Estimated by a model fitted to DFT

- AlAs (F-43m), interstitially diffusing W in the +1 charge state, zinc-blende: ML-HSE06 hopping barrier for long-range diffusion 1.29 eV
- tetragonal SrTiO3 (I4/mcm), first-neighbour pair formed by one Sc atom in place of a host Sr atom and the Cu-on-Ti substitution: ML-estimated HSE06 binding energy for E_F pinned at the conduction band's bottom 0.17 eV
- cubic BAs, C_As-Cl_As pair: surrogate HSE06 binding energy (positive if they attract) (between neutral defects) 2.06 eV
- silicon, Be on Si's site next to interstitial Ni: estimated HSE06 binding energy of the complex formed via Be_Si(-2) + Ni_i(0) → Be_Si–Ni_i(-2) 0.24 eV
- α-quartz SiO2 (P3221), Te on O's site next to interstitial vanadium (V, which isn't a vacancy): estimated hybrid DFT (HSE06) (remark: shallow levels aren't counted) transition level above valence band (+2/+1) 3.07 eV
- monoclinic HfO2 (P21/c), interstitial Li next to interstitial vanadium (V, which isn't a vacancy): ML-predicted DFT-HSE06 (remark: shallow levels aren't counted) transition level above valence band (+1/0) 4.51 eV
- bixbyite scandium sesquioxide, substitutional Zr impurity at the Sc site paired with vanadium in an interstitial position: surrogate HSE06 E_bind for Fermi level at the conduction band minimum (> 0 is attractive) 0.64 eV
- SiC (F-43m), Co migration by the vacancy mechanism, 3C, on Si's site, paired with a vacancy of Si, charge +1: ML-predicted HSE06 migration energy 5.15 eV
- Ge-I, C_i interstitial beside Te on the Ge site: ML-estimated HSE06 (remark: shallow levels aren't counted) (+1/0) level measured from the valence band maximum 0.47 eV
- Y3Al5O12 (Ia-3d), Zr atom at an interstitial site, q = +4, garnet: ML-r2SCAN migration energy 1.73 eV
- cubic BN, single Fe interstitial and Mg substituting for B on neighbouring sites: ML-estimated HSE06 (remark: shallow levels aren't counted) energy of the +1/0 transition above the valence band top 2.49 eV
- Si3N4 (P63/m), In in interstitial configuration [+3], β-phase: ML-estimated r2SCAN migration enthalpy 0.15 eV
- β-Ga2O3, Br_O-N_i complex: surrogate HSE06 (remark: shallow levels aren't counted) charge transition level (+1/0) below the conduction band minimum 2.12 eV
- ZnSe, interstitial Mo atom in charge state +1, zinc-blende: surrogate r2SCAN diffusion barrier 1.03 eV
- SiGe, ordered as zinc blende (the real alloy is random), Se_Ge-F_i pair: estimated HSE06 (remark: shallow levels aren't counted) +1/-1 thermodynamic level (from VBM) 1.07 eV
- InGaZnO4 (P2/m), nearest-neighbor pair of Cd on the In site and Be on the In site, an ordered alloy: ML-estimated HSE06 binding energy of the complex formed via Be_In(+1) + Cd_In(0) → Be_In–Cd_In(+1) 0.59 eV
- monoclinic ZrO2 (P21/c), Al at a Zr site paired with Ga replacing an O atom: ML-predicted HSE06 energy lowering upon pairing, Al_Zr(-1) + Ga_O(+3) → Al_Zr–Ga_O(+2) 2.75 eV
- corundum (Al2O3), one Cl atom in an interstitial position adjacent to Li occupying one Al site: ML-HSE06 (remark: shallow levels aren't counted) E(0/-1) − E_VBM 1.66 eV
- zinc-blende GaP, Hf_Ga-Si_Ga pair: estimated HSE06 binding energy associated with Hf_Ga(+1) + Si_Ga(+1) + 2 e⁻ → Hf_Ga–Si_Ga(0) -0.21 eV
- bulk 2H-MoS2, F at a S site paired with Te on the S site: surrogate HSE06 equilibrium binding energy at the conduction band's bottom 0.44 eV
- HfSiO4 (I41/amd), complex of the V_Hf defect and Zr on the Hf sublattice at nearest-neighbour separation: ML-predicted HSE06 (remark: shallow levels aren't counted) E(+1/0) − E_VBM 0.92 eV
- fluorite CaF2, S_F-Y_Ca complex: surrogate HSE06 binding energy (positive if they attract) (S_F(+3) + Y_Ca(+1) → S_F–Y_Ca(+4)) -1.13 eV
- wurtzite ZnO, Sr interstitial [+2]: ML-predicted r2SCAN migration energy 0.81 eV
- cuprite (Cu2O), Al_Cu-Mn_i pair: surrogate HSE06 binding energy with the Fermi level at mid-gap 0.25 eV